Approximate values from a learned model for materials that may not exist (not first-principles results).

| Crystal | Space group | Theory | Result |
|---|---|---|---|
| Na₂Pb(BO₃)₂(2-1-16) slab | R-3 | ML-RPBE | DFT-RPBE adsorption energy E_ads of N 2.62 eV |
| AgScW₂O₈(010) slab | C2/c | ML-RPBE | DFT-RPBE adsorption energy E_ads of O 2.97 eV |
| CdSiN₂(120) slab | Pna2₁ | ML-RPBE | adsorption energy of OH calculated with the RPBE functional -0.01 eV |
| Pd₃Mg(101) slab | P4/mbm | ML-RPBE | adsorption energy of OH calculated with the RPBE functional 0.08 eV |